Surrogate-model predictions

c-BN, Mg on B's site next to P on N's site | ML-estimated HSE06 (remark: shallow levels aren't counted) | energy of the +3/+1 transition above the valence band top: 0.7 eV
wurtzite GaN [P63mc], P on Ga's site next to Re on Ga's site | estimated HSE06 (remark: shallow levels aren't counted) | +5/+4 charge-state transition energy above the VBM: 0.09 eV
monoclinic HfO2, complex of Mg occupying one Hf site and a single As atom replacing O at nearest-neighbour separation | ML-HSE06 (remark: shallow levels aren't counted) | transition level for -1/-2 relative to the VBM: 3.19 eV
molybdenite (MoS2) [P63/mmc], 1NN complex of Ga on the Mo sublattice with O at an interstitial site | ML-HSE06 | binding energy (positive if they attract) (between neutral defects): 0.34 eV